Estimates, from a fitted model

For each compound: ML-estimated heat conductivity [W/(cm K)]; ML-estimated linear coefficient of thermal expansion [ppm/K]; ML-estimated Debye characteristic temperature [K]; ML-estimated atomic volume [Å³ per atom]
KLuMo2S8, 0.0168, 19.7, 192, 25.2
Mn2Cl3F7, 0.0150, 29.2, 218, 16.70
Y3Al5S12, 0.0265, 10.2, 404, 20.5
Cd0.66Hg0.34Te, 0.0109, 4.7, 149, 33.5
Ti0.9135Sn0.1015S2, 0.0321, 16.2, 324, 19.54
Fe2Na5O13Sb2Yb3, 0.0290, 12.6, 408, 12.31
NdSCl, 0.0155, 15.4, 282, 23.5
HfGeAs2, 0.102, 11.6, 304, 19.31